1. (100)-oriented tetragonal Na6ZnTe3 surface in I4/mmm, No. 139: ML-r2SCAN+rVV10 surface energy 0.32 J/m²
2. (010)-oriented orthorhombic Pd6Cu5In surface in Cmmm, No. 65: ML-DFT (r2SCAN) surface energy 1.59 J/m²
3. (102)-oriented orthorhombic LaPdCd4 surface in Pmma, No. 51: ML-DFT (r2SCAN) surface energy 0.92 J/m²
4. Y4Ti3F in Cmmm, (110) surface: ML-r2SCAN+rVV10 surface energy 1.28 J/m²
5. Sb3SiS2 in P-3m1, (01-12) surface: ML-DFT (r2SCAN) surface energy 0.26 J/m²
6. (111)-oriented orthorhombic LaYRh6B4 surface in Pmmm, No. 47: ML-DFT (r2SCAN) surface energy 1.90 J/m²
7. (310)-oriented monoclinic Mn4NbN5 surface in C2/m, No. 12: ML-DFT (r2SCAN) surface energy 1.05 J/m²
8. (201)-oriented monoclinic K2Cd2O3 surface in C2/m, No. 12: ML-DFT (r2SCAN) surface energy 0.49 J/m²